compound	functional	remark	φBn [eV]
ScGa on AlSb(001)	ML-r2SCAN with HSE06 band edges	this method failed a lab check	0.8
CdTe (001)/Pd3Sn interface	ML-r2SCAN with HSE06 band edges	this method failed a lab check	0.4
6H-SiC (0001)/WNi4 interface	ML-r2SCAN with HSE06 band edges	this method failed a lab check	1.3
3C-SiC (100)/MgIn interface	ML-r2SCAN with HSE06 band edges	this method failed a lab check	0.4
InGaP2 (001)/Zr3Ir interface	ML-r2SCAN with HSE06 band edges	this method failed a lab check	0.7
Ge (100)/YIn3 interface	ML-r2SCAN with HSE06 band edges	this method failed a lab check	0.3
SiGe (100)/Cu3Se2 interface	ML-r2SCAN with HSE06 band edges	this method failed a lab check	0.7
GaAs (100)/ScRh interface	ML-r2SCAN with HSE06 band edges	this method failed a lab check	0.4
Pt2Si on ZnO(0001)	ML-r2SCAN with HSE06 band edges	this method failed a lab check	-0.6
Pt on ZnO(000-1)	ML-r2SCAN with HSE06 band edges	this method failed a lab check	0.5
Ge (110)/HfSi2 interface	ML-r2SCAN with HSE06 band edges	this method failed a lab check	0.5
TaNi2 on InGaP2(110)	ML-r2SCAN with HSE06 band edges	this method failed a lab check	0.8
Si (100)/AuCu3 interface, with segregated Sc	ML-r2SCAN with HSE06 band edges	this method failed a lab check	0.4
c-BN (110)/Pt2Ge interface	ML-r2SCAN with HSE06 band edges	this method failed a lab check	2.9
Ca5Ge3 on GaN(0001)	ML-r2SCAN with HSE06 band edges	this method failed a lab check	0.8
Y2In on Si(111)	ML-r2SCAN with HSE06 band edges	this method failed a lab check	0.3